formula; symmetry; method; remark; predicted band-gap energy [eV]
InO3; P2/c; ML-hybrid DFT (HSE06); -; 3.03
C26H38N2; P-1; ML-hybrid DFT (HSE06); -; 4.63
Cs5KCd2O4(NO3)2; R-3; ML-hybrid DFT (HSE06); -; 2.01
Bi7GaGe8Se20; P3m1; ML-hybrid DFT (HSE06); -; 0.94
Dy3CoCrS7; P63; ML-hybrid DFT (HSE06); 4f levels left out; 1.56
BaGe2C4; Ama2; ML-hybrid DFT (HSE06); -; 0.84
P6H6MnO6S; Pnma; ML-hybrid DFT (HSE06); -; 4.24
K3SbS4 (potassium thioantimonate); Cm; ML-hybrid DFT (HSE06); -; 3.25
Mg3Ni3Fe2O9; P31m; ML-hybrid DFT (HSE06); -; 3.02
AgInTe; Pnma; ML-hybrid DFT (HSE06); -; 0.37
AcMg2Tl2B3PbO13; Cmme; ML-hybrid DFT (HSE06); -; 2.46
Cu2PRu5O7; P-3m1; ML-hybrid DFT (HSE06); -; 0.00
KC15N15(N3); Pm; ML-hybrid DFT (HSE06); -; 0.41
YCuF6; R-3; ML-DD-r²SCANH with spin-orbit coupling; -; 6.64
Rb2Ge2Se5; Cm; an ML model of an optimally tuned hybrid with spin-orbit coupling; -; 3.40
Li2CrMo(PO4)2(OH)2; P-1; ML-hybrid DFT (HSE06); -; 2.20
RbBO2 (rubidium metaborate); I-42d; an ML model of an optimally tuned hybrid; -; 8.47
LaScCu2As2O2; P4mm; ML-hybrid DFT (HSE06); -; 0.00
SrSnGeO5; P-1; ML-hybrid DFT (HSE06); -; 4.32
Ba3MgIr2O9; P-3m1; ML-hybrid DFT (HSE06); -; 0.04
Be2PoTe; P3m1; ML-hybrid DFT (HSE06); -; 2.23
Sr16Ni15PdO48; Cm; ML-hybrid DFT (HSE06); -; 2.86
Pd4NCl3O2; P-1; ML-hybrid DFT (HSE06); -; 1.74
TlAlBr4; P2/c; ML-hybrid DFT (HSE06); -; 4.91
Ag3TbMo2O6; C2/m; ML-hybrid DFT (HSE06); 4f levels left out; 1.47
BaCoI3; Pm-3m; ML-hybrid DFT (HSE06); -; 2.24
TiGe2Y2O7; P-1; ML-GW (G0W0@r²SCAN); -; 3.73
PbSc2S4; R-3m; ML-hybrid DFT (HSE06); -; 2.21
Zr2RhPtAuSn2; R3m; ML-hybrid DFT (HSE06); -; 0.82
TlFr2F6; Pc; ML-hybrid DFT (HSE06); -; 2.62
Rb2HPO4; P21; an ML model of an optimally tuned hybrid; -; 8.72
AgBi2NbPb2O10; P-1; ML-hybrid DFT (HSE06); -; 1.75